Surrogate-model predictions

Within surrogate hybrid DFT (HSE06), the Sc–Cu complex (Sc_Si–Cuᵢ) in c-Si is found to have an Eb (energy cost of separating the pair) for Sc_Si⁻ + Cuᵢ⁺ -> (Sc_Si–Cuᵢ)⁰ of 0.8 eV.
Within surrogate hybrid DFT (HSE06), N on Ga's site next to O on N's site in wurtzite GaN [P63mc] is found to have an Eb (energy cost of separating the pair) for N_Ga⁰ + O_N⁺ -> (N_Ga–O_N)⁺ of 1.2 eV.
The B–Hf complex (B_Si–Hf_Si) in quartz (SiO₂) [#154] was studied in surrogate hybrid DFT (HSE06), where its Eb (energy cost of separating the pair) for B_Si⁰ + Hf_Si⁰ -> (B_Si–Hf_Si)⁰ equals 0.52 eV.
Within ML-estimated hybrid DFT (HSE06), In on Sr's site next to interstitial Mn in tetragonal SrTiO3 [I4/mcm] is found to have an Eb (energy cost of separating the pair) for Fermi level at the host's own trapped hole's level of 0.29 eV.
Within surrogate hybrid DFT (HSE06), the F–Cl complex (F_C–Clᵢ) in 4H-SiC [#186] is found to have an Eb (energy cost of separating the pair) for F_C⁰ + Clᵢ⁺ -> (F_C–Clᵢ)⁺ of 3.18 eV.
Within ML-estimated hybrid DFT (HSE06), the vacancy–Co complex (V_O–Coᵢ) in bixbyite In₂O₃ [#206] is found to have an Eb (energy cost of separating the pair) for V_O²⁺ + Coᵢ⁺ -> (V_O–Coᵢ)³⁺ of -0.49 eV.
Within estimated hybrid DFT (HSE06), the W–Cl complex (W_Al–Clᵢ) in corundum (Al₂O₃) is found to have an Eb (energy cost of separating the pair) for W_Al⁺ + Clᵢ⁻ -> (W_Al–Clᵢ)⁰ of 1.66 eV.
Within ML-estimated hybrid DFT (HSE06), the Cd–In complex (Cd_Hf–In_Hf) in m-HfO₂ is found to have an Eb (energy cost of separating the pair) for EF at midgap of -0.32 eV.
Within estimated hybrid DFT (HSE06), the In–W complex (In_Ti–W_Ti) in rutile TiO₂ is found to have an Eb (energy cost of separating the pair) for In_Ti⁰ + W_Ti²⁺ -> (In_Ti–W_Ti)²⁺ of 0.1 eV.
Within ML-estimated hybrid DFT (HSE06), the Ga–Mg complex (Ga_N–Mg_Al) in wurtzite AlN is found to have an Eb (energy cost of separating the pair) for Ga_N³⁺ + Mg_Al⁻ -> (Ga_N–Mg_Al)²⁺ of 2.37 eV.
Within surrogate hybrid DFT (HSE06), the In–Ni complex (In_Ge–Niᵢ) in alpha-Ge is found to have an Eb (energy cost of separating the pair) for EF at midgap of 0.08 eV.
Within ML-predicted hybrid DFT (HSE06), the Cd–F complex (Cd_Ga–Fᵢ) in zinc-blende GaAs [#216] is found to have an Eb (energy cost of separating the pair) for Cd_Ga⁻ + Fᵢ⁺ -> (Cd_Ga–Fᵢ)⁰ of 0.36 eV.